Estimated by a model fitted to DFT

Calculations on the interstitial Ti atom in the +1 charge state in InP (F-43m) (zinc-blende) with ML-predicted HSE06 yield an energy barrier for diffusion (excluding formation) of 1.32 eV. With ML-predicted HSE06, we obtain for the F_O-Fe_i complex in monoclinic HfO2 (remark: shallow levels aren't counted) a +3/+2 level relative to the VBM of 2.09 eV. Calculations on F replacing an O atom next to a Ni interstitial in α-Al2O3 with ML-estimated HSE06 (remark: shallow levels aren't counted) yield a +2/+1 ionization level above the VBM of 3.72 eV. Calculations on the nearest-neighbour configuration of interstitial Li and a single Cl interstitial in Si-I with ML-estimated HSE06 (remark: shallow levels aren't counted) yield a +2/+1 level relative to the VBM of 0.67 eV. With ML-estimated HSE06, we obtain for a single Li atom replacing Ti paired with F substituting for O at nearest-neighbour distance in anatase TiO2 (I41/amd) (remark: shallow levels aren't counted) a +2/+1 level relative to the VBM of 0.88 eV. With surrogate r2SCAN, we obtain for Ag_N with a neighbouring V_N in WC-type TaN a rate-limiting migration barrier of 4.81 eV. With estimated HSE06, we obtain for Mg on Si's site next to O on Si's site in 4H-SiC a stabilization energy of the pair in Mg_Si(-1) + O_Si(+1) → Mg_Si–O_Si(0) of 2.2 eV. Calculations on mobile interstitial Se in charge state -2 in ZnS (F-43m) (zinc-blende) with ML-estimated r2SCAN yield a migration barrier of 1.02 eV.